Estimates, from a fitted model

Each compound, then its ML-estimated band gap energy [electron-volts]
BaBrCl 6.85
Co0.91Mn0.09Fe2O4 1.65
Cr5Sb(PbS3)4 0.87
Sr2SmTaO6 4.44
KLaGe0.25Sn0.75S4 2.90
Cs7.2Rb0.8PtO6 1.53
LaIn2.9Cr0.1S6 1.18
SrCdGeTe4 1.09
CaP4 1.22
LaMg2MnH7 1.73
Li2Cd3(TeO3)4 4.01
RbSr4Al5Se12 3.21
Ta2Pt3S7.92Se0.08 1.06
CuBS1.92Se0.08 3.46
InBi2Se4Cl 1.12
Rb2ZnSe2 3.39
Ag25Nd3O18 1.61
Ag2ZrF1.9H0.1Se2O6 3.21
NbO2Br 2.33
CsSn0.6Pb0.4Br3 1.88
NaGaSe4 2.08
In2Te2Se 1.12
Sr8.007Ge2.043La0.318Bi7.631Se24 0.74
NH6P0.3Mn0.7O4 4.40
NaReRuO6 0.69
Mn2TeWO6 2.66
Na2Mn2Sb2O7F2 3.02
RbZnSbSe3 1.75
HgCr1.78Ga0.22S4 1.34
AlSmMg2Se5 2.53
Ca0.6Sr0.4F2 10.96
Zn0.89Co2.11O4 1.99